Machine-learning estimates for materials that may not exist (not first-principles results):

SrCa3YSc3Al16 (space group P4/nbm)
functional: ML-r²SCAN
imaginary dielectric function ε2 (interband only) at 5 eV: 6.52